ML-DFT-r2SCAN predicts that monoclinic CuGaScCaSr2F14 (space group C2/c, monoclinic) (temp. 300 K) has a heat-capacity-weighted anharmonic linewidth (% of frequency) of 5.29.
ML-DFT-r2SCAN gives rhombohedral RhEuCa3O6 (space group R-3c, rhombohedral) (temp. 300 K) a heat-capacity-weighted anharmonic linewidth (% of frequency) of 3.19.
ML-DFT-r2SCAN gives triclinic HgAs2AuN2 (space group P-1, triclinic) (temp. 300 K) a heat-capacity-weighted anharmonic linewidth (% of frequency) of 4.88.
ML-DFT-r2SCAN predicts that cubic Fe2Ga3Li5Se10 (space group P-43m, cubic) (temp. 300 K) has a heat-capacity-weighted anharmonic linewidth (% of frequency) of 1.28.
ML-DFT-r2SCAN predicts that AgAuSiSe3 (space group P21/c) (at 300 K) has a heat-capacity-weighted anharmonic linewidth (% of frequency) of 5.37.
ML-r²SCAN+U gives Mg2Cr3O8 (space group P-1) (at 300 K) a heat-capacity-weighted anharmonic linewidth (% of frequency) of 1.55.
ML-r²SCAN+rVV10 gives monoclinic C4H8Ag2CoO2 (space group C2/c, monoclinic) (temp. 300 K) a heat-capacity-weighted anharmonic linewidth (% of frequency) of 6.89.
ML-r²SCAN+rVV10 predicts that monoclinic ScBiSe3 (space group P2_1/m, monoclinic) (temp. 300 K) has a heat-capacity-weighted anharmonic linewidth (% of frequency) of 2.82.
ML-DFT-r2SCAN gives monoclinic Ga2CuCaBa2Br14 (space group C2/c, monoclinic) (temp. 300 K) a heat-capacity-weighted anharmonic linewidth (% of frequency) of 5.52.
ML-DFT-r2SCAN gives orthorhombic BaCuAsO4H (space group P2_12_12_1, orthorhombic) (temp. 300 K) a heat-capacity-weighted anharmonic linewidth (% of frequency) of 3.56.
ML-DFT-r2SCAN predicts that cubic PbSr6O8 (space group Fm-3m, cubic) (temp. 300 K) has a heat-capacity-weighted anharmonic linewidth (% of frequency) of 2.86.
ML-DFT-r2SCAN gives monoclinic EuLiSb4O12 (space group C2/c, monoclinic) (temp. 300 K) a heat-capacity-weighted anharmonic linewidth (% of frequency) of 1.48.